ML-r²SCAN gives CaMo2O4 (space group F-43m) (temperature: 300) a direction-averaged phonon thermal conductivity of the isotopically pure crystal at 300 K from the Boltzmann transport equation with r2SCAN of 7.8 W m-1 K-1. ML-r²SCAN gives AgAlO2 (space group I-42d) (at 300 K) an isotope-pure lattice thermal conductivity (LTC) of 1.82 W m-1 K-1. ML-r²SCAN predicts that RbPt2RhSe6 (space group P-31m) has a direction-averaged phonon thermal conductivity of the isotopically pure crystal at 300 K from the Boltzmann transport equation with r2SCAN of 4.4 W m-1 K-1. ML-r²SCAN+U gives BiCrTeO6 (space group P-31c) (at 300 K) an isotope-pure lattice thermal conductivity (LTC) of 6.4 W m-1 K-1. ML-r²SCAN predicts that CsMgAlMo3O12 (space group P-1) has a direction-averaged phonon thermal conductivity of the isotopically pure crystal at 300 K from the Boltzmann transport equation with r2SCAN of 1.06 W m-1 K-1. ML-r²SCAN predicts that Zn2(TeO3)F2 (space group Pnma) (at 300 K) has an isotope-pure lattice thermal conductivity (LTC) of 2.69 W m-1 K-1. ML-r²SCAN predicts that N2BS3 (space group Cc) (at 300 K) has an isotope-pure lattice thermal conductivity (LTC) of 5.9 W m-1 K-1. ML-r²SCAN+rVV10 predicts that Ga6Sb9Se5S15 (space group P-3m1) (at 300 K) has an isotope-pure lattice thermal conductivity (LTC) of 1.93 W m-1 K-1. ML-r²SCAN gives Ba8Zr7TiO24 (space group P4mm) (temperature: 300) a direction-averaged phonon thermal conductivity of the isotopically pure crystal at 300 K from the Boltzmann transport equation with r2SCAN of 3.5 W m-1 K-1. ML-r²SCAN gives Cs5SiAg9As33P3 (space group Pnma) (at 300 K) an isotope-pure lattice thermal conductivity (LTC) of 0.47 W m-1 K-1. ML-r²SCAN predicts that Ca2Mg4AsP3 (space group P-3m1) (at 300 K) has an isotope-pure lattice thermal conductivity (LTC) of 5.2 W m-1 K-1. ML-r²SCAN predicts that Gd3CuO6 (space group Cmmm) has a direction-averaged phonon thermal conductivity of the isotopically pure crystal at 300 K from the Boltzmann transport equation with r2SCAN of 6.2 W m-1 K-1.